Crystal, Space group, System, Method, Remark, Result
Ba2HgPdO4, #123, -, ML-r²SCAN+rVV10, -, formation energy per atom -1.79 eV/atom
SrO2Sb2, #129, (111)-oriented surface, ML-r2SCAN meta-GGA, -, electron work function 3.65 eV
InGaAs2(001) contacted by RhSn2, -, -, ML-r²SCAN with HSE06 band edges, this method failed a lab check, φ_Bn 0.00 eV
Hf3Ti12C5N7, Cm, "neutral N vacancy, N-rich", ML-r2SCAN meta-GGA, -, ΔE_f 3.40 eV